| compound | theory | remark | work of separation [J/m^2] |
|---|---|---|---|
| tetragonal Sr4P2O(001)/tetragonal InGaP2(100) [zincblende (110)] interface | ML-r2SCAN+rVV10 | this method failed a lab check | 0.77 |
| tetragonal CuInS2(110)/cubic SrZrO3(110) interface, fit 2 | ML-r2SCAN+rVV10 | this method failed a lab check | 1.21 |
| hexagonal Ti(10-10)/trigonal CaMg2N2(0001) interface | ML-r2SCAN+rVV10 | this method failed a lab check | 2.21 |
| Pm-3m Ti3InN(100) on Ia-3 Y2O3(110) | ML-r2SCAN+rVV10 | this method failed a lab check | 1.83 |